Sr-Pt-Zn compound Sr₂Pt₃Zn₅ (#72); ML-r2SCAN; states at Fermi level 0.376 per eV per atom
Cu₃NiO₆H₆Cl₂ (#164), at T = 300 K; ML-r²SCAN+rVV10; median free path (heat carriers) 34.3 nm